# ML estimates for possibly hypothetical materials

Compound  Symmetry  System  Theory  Remark  Result
hexagonal CaCdSi (calcium cadmium silicide)  P-6m2  (0001) face  ML-RPBE  -  adsorption energy of N by RPBE -0.08 eV
Al0.9375Ga0.0625As0.875P0.125/Al0.9375Ga0.0625As on Ge(110)  -  -  ML-HSE06 with spin–orbit coupling  this method failed a lab check  electron barrier from the first layer into the second 0.03 eV
GaN channel with an amorphous Ti0.9Al0.1O1.95 dielectric  -  -  ML-r2SCAN with hybrid band edges  a learned potential made the glass; this method failed a lab check  electron barrier 0.69 eV
cubic Sc2InS4 (scandium indium sulfide)  Fd-3m  -  ML-r2SCAN  -  plasma frequency 2.50 eV
single-layer PdSe2 in contact with Mg(10-10)  -  -  ML-r2SCAN+rVV10 with HSE06 band edges  this method failed a lab check  electron barrier 0.84 eV
Ta5C95 glass (at.%, density 3.090 g/cm³)  -  -  ML-r2SCAN+rVV10  a learned potential made the glass  formation energy 0.57 eV/atom
monolayer arsenene on Zn(0001)  -  -  ML-r2SCAN+rVV10 with HSE06 band edges  this method failed a lab check  electron barrier 0.64 eV
monoclinic Ba2CaAl2P4 (barium calcium aluminum phosphide)  C2/m  substitutional Mg impurity at the Al site  ML-r2SCAN+rVV10 with HSE06 band edges  further charges may be stable  transition level above valence band (0/-1) 0.06 eV
Ba2Ca6SnAu  P-1  -  ML-r2SCAN  -  formation energy -0.36 eV per atom
cubic CaCu3Fe4O12 (calcium copper iron oxide)  Im-3  (100) face  ML-r2SCAN  -  surface energy 1.34 J/m²
In0.125Al0.6875Ga0.1875As/GaAs on In0.0625Ga0.9375P(001)  -  -  ML-HSE06 with spin–orbit coupling  this method failed a lab check  hole barrier from the first layer into the second -0.34 eV
tetragonal Ni3Te5 (nickel telluride)  P4/mmm  -  ML-r2SCAN+rVV10  -  shear modulus 26.9 GPa